We used a machine-learned model to estimate what the named method would give for every value below; these are not calculations or measurements. Some random noise has been added.

Density functional theory with estimated HSE06 puts the defect-pair binding energy (all species neutral, positive for attraction) for a complex of interstitial F and a single Mo interstitial at nearest-neighbour separation in Ge at 1.2 eV.
For O substituting for Si as a nearest neighbour of Ag on a host lattice site in Si (Fd-3m), the complex binding energy (sum of the two neutral formation energies minus that of the neutral pair) at the estimated HSE06 level of theory is about 2.2 eV.
Entry for Au on the Si sublattice paired with one C atom in an interstitial position at nearest-neighbour distance in Si (Fd-3m): estimated HSE06 neutral-pair binding energy = about 1.2 eV.
When the nearest-neighbour configuration of the Hf-on-Si substitution and an interstitial Cr atom in Si (remark: all defects neutral) is treated with estimated HSE06, the defect-pair binding energy is 0.9 eV.
